Estimates, from a fitted model

compound | ML-estimated thermal conductivity [W/(m K)]
Ga2Mg2La is 20.2
Cl4Sn is 1.25
Zr2Te3 (R-3) is 4.41
Bi2ClSe4Tm is 0.56
Sb4Se3O is 0.70
VNiSb is 5.1
VNiSn is 6.2
HfSb5 is 10.4
YRbO2 is 4.14
TiRb8O6 is 0.87
NaYbGd2Te5 is 0.84
Sn2CdCaSbP3 is 1.56
GaAs0.89P0.11 is 13.1
BaTi0.6Zr0.4O3 is 4.41
Ba0.9Sr0.1LiF3 is 2.64
Ge3.2Sn0.8S3Se (R3m) is 0.73